According to ML-r²SCAN+rVV10, K(110)/BaO-terminated BaTiO3(001) (cubic perovskite structure) (remark: this method failed a lab check) has a separation work of 0.28 J m⁻².
At the ML-r²SCAN+rVV10 level, the 1T-TaS2/monolayer BiOCl junction shows an unrelaxed work of adhesion of 0.23 J m⁻².
According to ML-r²SCAN+rVV10 with HSE06 band edges, a tetragonal MoO2(100) contact on monoclinic BiVO4(110) (remark: this method failed a lab check) has an electron injection barrier of 1.29 eV.
At the ML-r²SCAN with hybrid band edges level, amorphous Al0.6Si0.4O1.7 in contact with GaAs (remark: a learned potential made the glass; this method failed a lab check) shows a barrier height for electrons going from GaAs to Al0.6Si0.4O1.7 of 3.06 eV.
According to ML-r²SCAN+U+rVV10, a (110) slab of Bi6Fe4O15 [#35] has an E_surf of 0.91 J m⁻².
According to ML-r²SCAN+rVV10, the TiN(100)/monolayer MoSSe (Se side down) junction has an unrelaxed work of adhesion of 0.64 J m⁻².
According to ML-r²SCAN+rVV10 and PBEsol+U, CaSiAs2S6 [#5] has a low-frequency dielectric constant of 9.3.
According to ML-r²SCAN with HSE06 band edges, interstitial Cu in Si [P63/mmc] (remark: further charges may be stable) has a (0/+1) CTL above the VBM of 0.81 eV.
At the ML model of a dielectric-dependent hybrid+SOC level, the interface of Sr0.5Ca0.5SnO3 with KTaO3 grown on LaScO3(001) (remark: this method failed a lab check) shows a barrier height for electrons going from Sr0.5Ca0.5SnO3 to KTaO3 of -0.20 eV.
At the ML-r2SCAN meta-GGA level, an isolated Cu solute atom in tantalum metal [#229] shows a heat of solution with respect to the pure elemental solute of 0.69 eV.
According to ML-r2SCAN meta-GGA, zinc orthoarsenate [#15] has an optical permittivity ε_opt of 3.10.
According to ML-r²SCAN+rVV10 with HSE06 band edges, Ti(0001) on WO3(010) (monoclinic tungsten trioxide structure) has an electron injection barrier of -0.03 eV.
According to ML-r²SCAN+rVV10, Mg6BiSbN2 [Fm-3m] (temperature: 300) has a r2SCAN-BTE orientationally averaged lattice thermal conductivity at room temperature in the isotopically pure limit of 5.0 W/(m·K).
According to an ML model of the study of a defect (r²SCAN, against HSE06's band edges), lead on the bismuth site in Bi2MoO6 [#41] (remark: further charges may be stable) has a defect formation energy (DFE) with EF at the center of the band gap, under defect-favoring growth conditions of 0.65 eV.
According to ML-r²SCAN+rVV10 with HSE06 band edges, the Td-MoTe2/monolayer WS2 junction (remark: this method failed a lab check) has an electron injection barrier of 0.95 eV.
At the ML-r²SCAN+rVV10 level, Ba2MgAl2As4 [#12] (at 300 K) shows a lattice thermal conductivity κl in the absence of isotopic disorder of 2.04 W/(m·K).